Surrogate-model predictions

[estimated r2SCAN+rVV10] film of monoclinic Ni₃Sn₄(201̄) on cubic FeRh(100): work of interfacial separation = 3.5 J m⁻²
[estimated r2SCAN+rVV10] film of tetragonal V₈N(100) on tetragonal TiAl(001): work of interfacial separation = 4.9 J m⁻²
[estimated r2SCAN+rVV10] Pm-3m RuAl(110) on Fd-3m LaNi2(111): work of interfacial separation = 3 J m⁻²
[estimated r2SCAN+rVV10] film of tetragonal Pt₂Si(112) on orthorhombic InVO₄(001) (remark: this method failed a lab check: work of separation): work of interfacial separation = 1.9 J m⁻²
[estimated r2SCAN+rVV10] film of hexagonal MoP(101̄0) on rhombohedral NaRhO₂(0001) (remark: this method failed a lab check: work of separation): work of interfacial separation = 1.1 J m⁻²
[estimated r2SCAN+rVV10] R-3m SrCN2(01-12) on Pm-3m SrMnO3(110): work of interfacial separation = 1.1 J m⁻²
[estimated r2SCAN+rVV10] film of cubic YIr₂(110) on hexagonal TaSi₂(101̄0): work of interfacial separation = 4.9 J m⁻²
[estimated r2SCAN+rVV10] film of cubic Au(100) on trigonal SrZn₂As₂(101̄1) (remark: this method failed a lab check: work of separation): work of interfacial separation = 1.3 J m⁻²
[estimated r2SCAN+rVV10] film of rhombohedral NaInSe₂(112̄0) on monoclinic Ca₃WO₆(101̄): work of interfacial separation = 1.1 J m⁻²
[estimated r2SCAN+rVV10] film of SiO₂(001) [I4̄2d] on monoclinic ScNbO₄(010): work of interfacial separation = 2.4 J m⁻²
[estimated r2SCAN+rVV10] film of orthorhombic PtGe(011) on rhombohedral Sb₂Te₃(0001) (remark: this method failed a lab check: work of separation): work of interfacial separation = 0.5 J m⁻²
[estimated r2SCAN+rVV10] film of cubic LaRh₂(110) on cubic TiW(110) [bcc (110)]: work of interfacial separation = 4.4 J m⁻²
[estimated r2SCAN+rVV10] film of tetragonal ThSiO₄(110) on hexagonal GaN(101̄0): work of interfacial separation = 1.1 J m⁻²
[estimated r2SCAN+rVV10] film of orthorhombic AlGaN₂(010) [wurtzite (10-10)] on orthorhombic Cu₂MgSiSe₄(010): work of interfacial separation = 0.7 J m⁻²
[estimated r2SCAN+rVV10] Pnma PdSi(101) on Pnma TiSi(001): work of interfacial separation = 2.5 J m⁻²
[estimated r2SCAN+rVV10] film of tetragonal V₃B₂(201) on tetragonal Zr₃Te(110): work of interfacial separation = 4.3 J m⁻²
[estimated r2SCAN+rVV10] film of hexagonal Ta₂AlC(0001) on hexagonal Mo₂GaC(0001): work of interfacial separation = 6.8 J m⁻²
[estimated r2SCAN+rVV10] film of rhombohedral SrSn₂As₂(0001) on cubic InP(111)B (remark: this method failed a lab check: work of separation): work of interfacial separation = 0.5 J m⁻²
[estimated r2SCAN+rVV10] film of cubic CaS(100) on tetragonal Ba₂ZnN₂(001): work of interfacial separation = 1.2 J m⁻²
[estimated r2SCAN+rVV10] film of cubic Na(111) on SiO₂(101) [P4₁2₁2] (remark: this method failed a lab check: work of separation): work of interfacial separation = 2.6 J m⁻²
[estimated r2SCAN+rVV10] Pnnm FeSe2(010) on P-31m CaSb2O6(11-20): work of interfacial separation = 1.4 J m⁻²
[estimated r2SCAN+rVV10] film of cubic YZn(111) on cubic Na₃OCl(100) (remark: this method failed a lab check: work of separation): work of interfacial separation = 1.9 J m⁻²
[estimated r2SCAN+rVV10] film of cubic FeSi(110) on cubic SrS(100): work of interfacial separation = 0.8 J m⁻²
[estimated r2SCAN+rVV10] Fm-3m Ni(111) on I4/mmm TiGa3(112): work of interfacial separation = 3.8 J m⁻²
[estimated r2SCAN+rVV10] film of rhombohedral SrSn₂As₂(0001) on orthorhombic SrCaSi(001) (remark: this method failed a lab check: work of separation): work of interfacial separation = 0.8 J m⁻²
[estimated r2SCAN+rVV10] Cmcm CrB(010) on Fm-3m MgS(100) (remark: this method failed a lab check: work of separation): work of interfacial separation = 1.4 J m⁻²
[estimated r2SCAN+rVV10] film of cubic InP(110) on tetragonal MgF₂(101): work of interfacial separation = 0.4 J m⁻²
[estimated r2SCAN+rVV10] film of orthorhombic Ba₃P₄(110) on monoclinic Ga₄GeO₈(001): work of interfacial separation = 1.2 J m⁻²
[estimated r2SCAN+rVV10] film of orthorhombic WTe₂(001) on cubic CuAu₃(110): work of interfacial separation = 1 J m⁻²
[estimated r2SCAN+rVV10] Pnma Cr3C(010) on P6/mmm SrPd5(11-21): work of interfacial separation = 4.5 J m⁻²
[estimated r2SCAN+rVV10] film of tetragonal Sn(100) on tetragonal AgAlS₂(103) (remark: this method failed a lab check: work of separation): work of interfacial separation = 0.6 J m⁻²
[estimated r2SCAN+rVV10] film of hexagonal NbN(101̄1) on tetragonal Hf₅Te₄(110): work of interfacial separation = 2.3 J m⁻²